Surrogate-model predictions for known or invented materials (not simulated directly)

Within an ML model of a dielectric-dependent hybrid + spin-orbit coupling, a LaAl0.75Sc0.25O3/PbTi0.5Ge0.5O3 heterostructure, pseudomorphic on SrTiO3(001) (remark: this method failed a lab check) is found to have a VBO (LaAl0.75Sc0.25O3 − PbTi0.5Ge0.5O3) of -1.08 eV. Within ML-r2SCAN, a Li2O7PbV2(01-1) slab (P-1) is found to have a valence band maximum below the vacuum level of 6.74 eV. Within ML-r2SCAN+U and HSE06, CuH12C10N4O6 (P-1) is found to have an optical permittivity ε_opt of 2.81. Within ML-r2SCAN and r2SCAN+rVV10, ordered Mg0.5Zn0.5Se (I-42d) is found to have an optical permittivity ε_opt of 5.16. Within ML-HSE06 + spin-orbit coupling, AlAs0.125Sb0.875/InAs0.875Sb0.125 on In0.875Al0.125As(001) (remark: this method failed a lab check) is found to have a VBO (AlAs0.125Sb0.875 − InAs0.875Sb0.125) of -0.01 eV. Cs2HgSn (Cmcm) was studied in ML-r2SCAN (remark: without LO-TO splitting), where its highest Γ-point phonon frequency equals 160 1/cm. Within ML-r2SCAN+rVV10, amorphous Ge49Ti43As4Ga4 oxide (remark: a learned potential made the glass) is found to have an E-modulus of 69 GPa. a GeLaPd3Ru2Si3(110) slab (P2/m) was studied in ML-r2SCAN, where its surface energy γ equals 1.52 J/m2. I4/mmm In(101) on I4/mcm CuAl2(110), fit 3 was studied in ML-r2SCAN+rVV10 (remark: this method failed a lab check), where its work of separation (WoS) equals 1.49 J/m2. Within ML-r2SCAN with hybrid band edges, a-Ga0.5Si0.5O1.07N0.46/GaN (remark: a learned potential made the glass; this method failed a lab check) is found to have a conduction band offset (CBO, Ga0.5Si0.5O1.07N0.46 relative to GaN) of 1.72 eV. Within ML-r2SCAN+rVV10, a W(110) coating on NaCl(110) (remark: this method failed a lab check) is found to have an interfacial cleavage energy of 0.63 J/m2. Within ML-r2SCAN, As2KO7Y (P-1) is found to have an estimated energy gap of 4.64 eV. Within ML-r2SCAN, Ag3Bi7Se12 (P1) is found to have an optical dielectric constant calculated with r2SCAN of 16.9. Within ML-r2SCANh, Bi3Ga5O14Si (P3) is found to have an optical permittivity ε_opt of 3.88. Within ML-HSE06 + spin-orbit coupling, AlAs/AlAs0.6875P0.3125 on GaAs(001) (remark: this method failed a lab check) is found to have a VBO (AlAs − AlAs0.6875P0.3125) of 0.11 eV. a Cl4Sn(10-1) slab (P2_1/c) was studied in ML-r2SCAN+rVV10, where its surface energy γ equals 0.07 J/m2.